| crystal | symmetry | functional | remark | result |
|---|---|---|---|---|
| amorphous Si0.54B0.35Zr0.11O1.825 | - | ML-r²SCAN+rVV10 | a learned potential made the glass | mean bond length ⟨d⟩ 1.608 Å |
| LaGeAsO6 | P-6c2 | ML-r²SCAN shifted to the HSE06 gap | - | direct-transition absorption coefficient α(589 nm) 0.0 per μm |
| Mg(HF2)2 | Fddd, #70 | ML-r²SCAN+rVV10 | - | energy of cohesion 4.01 eV atom⁻¹ |
| Fe(110)/RuB2(110) interface | - | ML-r²SCAN+rVV10 | this method failed a lab check | adhesion energy Wad (capped at twice the metal's surface energy) 4.69 J/m² |